Estimated by a model fitted to DFT

crystal  functional  remark  work of separation W_sep [J/m^2]
film of NbIr(110) on AgLaOS(102)  estimated r2SCAN+rVV10  this method failed a lab check: work of separation  2.4
film of Pt₂B(0001) on AlN(101̄0)  estimated r2SCAN+rVV10  this method failed a lab check: work of separation  2.6
film of CrO₂(100) on Cu₂GeTe₃(010)  estimated r2SCAN+rVV10  -  0.9
film of NiSi(001) on NdSb(100)  estimated r2SCAN+rVV10  -  1.7
film of In(001) on K₂PtS₂(011)  estimated r2SCAN+rVV10  this method failed a lab check: work of separation  0.5
P63/mmc Ti3SiC2(0001) on Pn-3m Cu2O(111)  estimated r2SCAN+rVV10  this method failed a lab check: work of separation  5.2
film of Ca₃WO₆(010) on CaZrO₃(100)  estimated r2SCAN+rVV10  -  2.7
film of HoRh(110) on Ag₂SiO₃(001)  estimated r2SCAN+rVV10  this method failed a lab check: work of separation  3
film of AgCuS(010) on SrBi₂Ta₂O₉(100)  estimated r2SCAN+rVV10  -  0.7
film of CoAl(110) on Cu₃TaTe₄(100)  estimated r2SCAN+rVV10  this method failed a lab check: work of separation  1.1
film of V₃B₂(201) on AgBr(110)  estimated r2SCAN+rVV10  this method failed a lab check: work of separation  2
film of HoHg(111) on YCo₅(112̄1)  estimated r2SCAN+rVV10  -  3.2
P-31c Ti3O(0001) on Pm-3m HoHg(111)  estimated r2SCAN+rVV10  -  3.1
film of Mo₂C(101) on Zr₂N₂S(0001)  estimated r2SCAN+rVV10  this method failed a lab check: work of separation  2.7
Pm-3m ScAl3(110) on C2/m Ti8Se3(20-1)  estimated r2SCAN+rVV10  -  3.3
film of MoC(112̄0) on HfO₂(001) (Pbca)  estimated r2SCAN+rVV10  this method failed a lab check: work of separation  2.2
film of Fe₄N(100) on NdPt₂(110)  estimated r2SCAN+rVV10  -  3.6
film of TiO₂(101) (I4₁/amd) on Sc₂S₃(001)  estimated r2SCAN+rVV10  -  1.1
film of Pt₂B(101̄0) on CuAl(001)  estimated r2SCAN+rVV10  -  3.2
Cmcm VB(111) on Im-3m Ta(100)  estimated r2SCAN+rVV10  -  5
film of LiPd(101̄0) on TbMg(110)  estimated r2SCAN+rVV10  -  2.9
film of Ca₂SiO₄(100) on FeP₂(010)  estimated r2SCAN+rVV10  -  0.8
film of BaPd(010) on Ga(100)  estimated r2SCAN+rVV10  -  1.3
film of ZrSi(001) on AgCu₂PS₄(010)  estimated r2SCAN+rVV10  this method failed a lab check: work of separation  1.5